Values estimated by a neural network for materials that may not exist:

Crystal	Functional	Electron barrier [eV]
SrO-terminated SrTiO3 (001)–TiN (001) interface	ML-r2SCAN+rVV10 with HSE06 band edges	0.08
Ir(001) on LiYF4(101) (scheelite structure)	ML-r2SCAN+rVV10 with HSE06 band edges	4.91
LaScO3 (010)–CuAu (101) interface	ML-r2SCAN+rVV10 with HSE06 band edges	3.55
SrMoO4 (001)–TiN (001) interface	ML-r2SCAN+rVV10 with HSE06 band edges	0.44